1. AlPtPd2 (Fmmm, orthorhombic): ML-DFT (r2SCAN) intrinsic resistivity at 300 K 11.5 micro-ohm cm
2. amorphous Hf0.6Al0.4O1.8 on In2AsP: ML-r²SCAN with hybrid band edges (remark: a learned potential made the glass; this method failed a lab check) ΔEc (barrier for electrons) 3.23 eV
3. ScRuB2 (Pnma), (100) surface: ML-DFT (r2SCAN) surface energy per unit area 2.66 J/m2
4. Sr2Pd6B (Fm-3m), (111) surface: ML-DFT (r2SCAN) work function Φ 3.47 eV
5. CuPd(110) on CaF2(111) (fluorite structure): ML-r²SCAN+rVV10 with HSE06 band edges n-type barrier height 4.21 eV
6. Cu2CoInK2F11 (P-1, triclinic): ML-r²SCAN+U average electron effective mass 10.1 m0
7. InY3Bi4O12 (R32, rhombohedral), neutral V_O, O-rich: ML-r²SCAN+U energy of formation 3.89 eV
8. cubic ZnGa2O4(110)/half-Heusler VFeSb(110) stack: ML-r²SCAN+rVV10 with HSE06 band edges VBO (ZnGa2O4 − VFeSb) -2.99 eV
9. Sn15PbS32 (R-3m, rhombohedral): ML-r²SCAN+rVV10 (remark: without LO-TO splitting) highest Γ-point phonon frequency 346 cm⁻¹
10. Ce3N4 (Pnma, orthorhombic): ML-DFT (r2SCAN) average electron effective mass 13.2 m0
11. Sn(100) on LaScO3(100) (orthorhombic perovskite structure): ML-r²SCAN+rVV10 (remark: this method failed a lab check) interfacial work of separation 0.84 J/m2
12. LaCa12Ba4AsS16 (I4/m, tetragonal): ML-r²SCAN+rVV10 enthalpy of formation -2.39 eV/atom
13. Cu4As3 (Pmmm): ML-vdW-DF3-opt2 estimated band gap Eg 0.00 eV
14. SnCdAg2Te3S (Cm, monoclinic), at 300 K: ML-r²SCAN+rVV10 lattice thermal conductivity without isotope scattering 0.67 W/m·K
15. AsS2 (C2, monoclinic), N_S: ML-hybrid DFT (HSE06) (remark: further charges may be stable) acceptor level (0/-1) above Ev 0.92 eV
16. Ti2CCl2/1L-WSSe (S side down): ML-r²SCAN+rVV10 with HSE06 band edges (remark: this method failed a lab check) n-type barrier height 0.72 eV
17. Mn2MgSe4 (C2/m, monoclinic): ML-hybrid DFT (HSE06) estimated band gap Eg 0.00 eV
18. InPTeS3 (R-3, rhombohedral): ML-r²SCAN+rVV10 average electron effective mass 0.98 m0
19. PtYGe (Pnma, orthorhombic), (001)-oriented surface: ML-DFT (r2SCAN) work function Φ 3.65 eV
20. Ta3Zr5Cl8 (Im-3m, cubic), neutral V_Cl, Cl-rich: ML-DFT (r2SCAN) energy of formation 3.55 eV
21. Th4SiCo3 (Cmmm): ML-DFT (r2SCAN) intrinsic resistivity at 300 K 49 micro-ohm cm
22. BaRhTeO6 (P312): ML-hybrid DFT (HSE06) estimated band gap Eg 1.92 eV
23. LaRh3 contact to InAs(110): ML-DFT (r2SCAN) interface energy E_int -0.35 J/m2
24. 1T-PtTe2(0001)/cubic BaS(100) interface: ML-r²SCAN+rVV10 (remark: this method failed a lab check) interfacial work of separation 0.36 J/m2